Properties predicted by machine learning

ML-r2SCAN+rVV10 run on Tl2Nb3HS6 in P63/mcm finished: shear elastic modulus = 31.7 GPa
ML-r2SCAN+rVV10 run on non-crystalline In0.09Ge0.06Te0.85 (remark: a learned potential made the glass) finished: modulus of elasticity = 20.6 GPa
ML-r2SCAN run on W in Im-3m, dilute S solute finished: solution energy referenced to the solute's elemental chemical potential = 2.77 eV
ML-r2SCAN+rVV10 run on ML ZrS2 supported on CoSi2(111) finished: unrelaxed work of separation W_sep = 0.63 J m-2